# Output of a DFT surrogate for real and hypothetical materials (not first-principles results)

| compound | symmetry | system | functional | valence band maximum below the vacuum level [eV] |
|---|---|---|---|---|
| Rb2NiH6 | Fm-3m | (331) surface, from the bulk band edges | ML-hybrid DFT (HSE06) | 6.07 |